Estimates, from a fitted model

Columns: ML-estimated volume per atom V₀ [Å³]; ML-estimated formation energy [eV atom⁻¹]
Sr5U3Se4O22 is 15.90, -2.6
ThS4 is 23.8, -1.5
NpBe2 is 14.50, -0.10
CsPaP2O8 is 16.48, -3.0
ThIrGa is 20.5, -0.9
CsUSClO5 is 20.5, -2.4
CsUTlS3 is 30.4, -1.5
NaPaTcS4N (P212121, #19) is 20.7, -1.2
NpSc3O8 is 11.96, -3.6
Th2AsN2 is 20.4, -1.8
Cs2KU2Ge4O14 is 17.40, -2.5
UBr2O is 25.7, -2.5
Th2Re2Ge2Co is 19.23, -0.53
UCuPO0.94N0.06 is 14.75, -1.8
Th8Al2H16PtN8 is 12.12, -1.0
Pu5HC3 is 17.21, -0.40